Machine-learning estimates, not calculations

| Crystal | Space group | System | Method | Remark | Result |
|---|---|---|---|---|---|
| Au | Fm-3m | Ga migration by the vacancy mechanism, fcc, on Au's site, paired with a vacancy of Au | ML-r2SCAN | - | migration barrier 0.45 eV |
| quartz (SiO2) | P3221 | F_O-Li_i pair | surrogate HSE06 | shallow levels aren't counted | E(0/-2) − E_VBM 7.66 eV |
| InGaZnO4 | P2/m | nearest-neighbour configuration of Hf substituting for In and La at a site normally held by In, an ordered alloy | estimated HSE06 | - | binding energy associated with Hf_In(+1) + La_In(0) → Hf_In–La_In(+1) 0.17 eV |
| wurtzite AlN | - | Be on Al's site next to Sc on Al's site | ML-HSE06 | shallow levels aren't counted | location of ε(0/-1) above the valence band edge 1.04 eV |